| Formula | Symmetry | Method | Result |
|---|---|---|---|
| Ta₃VS₆(0001) surface | P6₃22 | ML-DFT (r2SCAN) | surface energy γ 1.01 J m⁻² |
| CoNi7Ge8 | Pm | ML-DFT (r2SCAN) | enthalpy of formation -0.22 eV/atom |